Estimates, from a fitted model

Re: ML-estimated high-frequency dielectric constant of Rb3Nb2Cl13
It's 3.77.